Properties predicted by machine learning for materials that may not exist

- Pr2BiN (P4/nmm): ML-r²SCAN (remark: 4f levels left out) predicted bandgap energy 0.00 eV
- Ti4O6(OH)4·H2O (#15): ML-r²SCAN bulk modulus B0 73 GPa
- I4/mmm MoSi2(101) on Pnma LaGaO3(001): ML-r2SCAN+rVV10 with HSE06 band edges (remark: this method failed a lab check) φBn 1.53 eV
- Ba4TiCrSi8B4O28 (Fmm2): ML-PBE0 predicted bandgap energy 4.12 eV
- LaAlCu2Ga2 (#164): ML-r²SCAN predicted bandgap energy 0.00 eV
- MgAs2O4 (#88): ML-PBEsol+U electronic dielectric constant 3.75
- amorphous Si51Zr43Y6 oxynitride with 55% N: ML-r2SCAN with HSE06's shift (remark: a learned potential made the glass; this method failed a lab check) predicted Tauc optical gap 3.51 eV
- HfTaNb (#12): ML-r²SCAN plasma frequency ωp 4.85 eV